{"compound": "Cl3Sb", "space_group": "I4/mmm", "method": "ML-r²SCAN, quasi-harmonic to first order", "r²SCAN orientation-averaged coefficient of linear thermal expansion at room temperature [10⁻⁶/K]": 33.7}
{"compound": "Mg3MoAg", "space_group": "I4mm", "system": "(105) surface", "method": "ML-r²SCAN", "work function [eV]": 3.84}